Surrogate-model predictions for materials that may not exist (not first-principles results)

crystal	symmetry	theory	n(0)
trigonal Sr2SeBr2	P-3m1	ML-r²SCAN+rVV10 shifted to the HSE06 gap	1.90
monoclinic ThZrF8	P2_1/c	ML-r²SCAN shifted to the HSE06 gap	1.567